ML-DFT-r2SCAN gives MnMoP9Ta2 (No. 44) (remark: without LO-TO splitting) a highest Γ-point phonon frequency of 483 cm^-1.

ML-r²SCAN+rVV10 with HSE06 band edges predicts that a Pb(100) (Fm-3m) contact on Sr2B2O5(001) (P2_1/c) (remark: this method failed a lab check) has an n-SBH of 2.41 eV.

ML-DFT-HSE06 gives a Cs vacancy in Cs2LaN4Re (No. 4) (remark: further charges may be stable) a (0/-) CTL above the VBM of 0.50 eV.

ML-DFT-r2SCAN gives a PdW electrode on amorphous ZrO2, with 2 interfacial O atoms per nm² (remark: a learned potential made the glass) a W_sep (unrelaxed) of 2.66 J m-2.

ML-DFT-HSE06 predicts that the (010) surface of double perovskite strontium gadolinium tantalate (from the bulk band edges) has an ionisation energy of 7.03 eV.

ML-r²SCAN+rVV10 with HSE06 band edges predicts that Zn on Hg's site in Hg2PbZnS4 (I-42m) (in the growth that favours it most) (remark: further charges may be stable) has a defect formation enthalpy with the Fermi energy at midgap of -0.03 eV.

ML-DFT-r2SCAN gives Ca3In3IrZn2 (No. 189) a compression modulus of 58 GPa.

ML-r²SCAN+rVV10 with HSE06 band edges predicts that Rh(001) bonded to Sn-terminated SrSnO3(010) has an n-SBH of 1.30 eV.